Neural-network predictions for possibly hypothetical materials (not simulated directly):

ML-DFT (r2SCAN) run on LuIn on amorphous Al2O3 with 4.5 O/nm² between them (remark: a learned potential made the glass) finished: rigid work of separation = 3.38 J m-2
ML-DFT (r2SCAN) run on La3Zr gate electrode on hafnium oxide, with 7 interfacial O atoms per nm² (remark: a learned potential made the glass) finished: rigid work of separation = 3.36 J m-2
ML-DFT (r2SCAN) run on crystalline Hf3PdC4 on amorphous Al2O3 with 4.5 O/nm² between them (remark: a learned potential made the glass) finished: rigid work of separation = 2.77 J m-2
ML-DFT (r2SCAN) run on crystalline Nb3WC4 gate electrode on hafnium oxide (remark: a learned potential made the glass) finished: rigid work of separation = 1.57 J m-2
ML-DFT (r2SCAN) run on LuSn gate electrode on zirconia, with 4.5 interfacial O atoms per nm² (remark: a learned potential made the glass) finished: rigid work of separation = 4.07 J m-2
ML-DFT (r2SCAN) run on LuTa gate electrode on alumina (remark: a learned potential made the glass) finished: rigid work of separation = 3.59 J m-2
ML-DFT (r2SCAN) run on Rh3Ta gate electrode on silica (remark: a learned potential made the glass) finished: rigid work of separation = 0.83 J m-2
ML-DFT (r2SCAN) run on Pb3Nb gate electrode on alumina (remark: a learned potential made the glass) finished: rigid work of separation = 0.26 J m-2
ML-DFT (r2SCAN) run on crystalline TiW gate electrode on alumina (remark: a learned potential made the glass) finished: rigid work of separation = 3.61 J m-2
ML-DFT (r2SCAN) run on AgTa gate electrode on alumina (remark: a learned potential made the glass) finished: rigid work of separation = 0.81 J m-2
ML-DFT (r2SCAN) run on crystalline Nb3ScC4 gate electrode on alumina (remark: a learned potential made the glass) finished: rigid work of separation = 1.58 J m-2
ML-DFT (r2SCAN) run on Cu3Be gate electrode on silica (remark: a learned potential made the glass) finished: rigid work of separation = 0.68 J m-2